Q: What does ML-GW (G0W0 from r2SCAN) give for Nd2Bi2TeSO4 [Pnnm] (remark: 4f levels left out)?
A: The estimated direct gap Eg,dir with spin-orbit coupling included is 1.5 eV.

Task: estimate the ML-r2SCAN+rVV10 result for BaCu2SiSe4 [I222].
Answer: estimated direct gap Eg,dir with spin-orbit coupling included 0.8 eV

Q: What does ML-HSE06 hybrid DFT give for Ag3NbO4 [P4122]?
A: The estimated direct gap Eg,dir with spin-orbit coupling included is 2.4 eV.

Q: What does ML-HSE06 hybrid DFT give for SrPd4P6 [C2/c]?
A: The estimated direct gap Eg,dir with spin-orbit coupling included is 0.6 eV.